Estimates, from a fitted model

# ML-estimated heat of formation [eV per atom]; ML-estimated volume per atom V₀ [Å³]
ThZr2O6: -3.9, 12.9
PuP₂: -1.1, 19.4
monoclinic SrThP₂O₈ (C2/c, #15): -3.3, 12.9
PuGaCo4: -0.28, 13.7
AmHg3Cl9: -1.3, 27
Pa₃SbIBr₁₅S: -1.3, 35
K4U2SiO10: -3.0, 16.3
V₂Th₂Ca₂O₁₁: -3.3, 14.0
ThB₂: -0.72, 13.6
Sb₃U: -0.48, 26
NpAs₂H₂CO₈: -1.8, 13.3
ThSi₂O₆: -3.5, 13.2
UCsO₃: -3.2, 17.3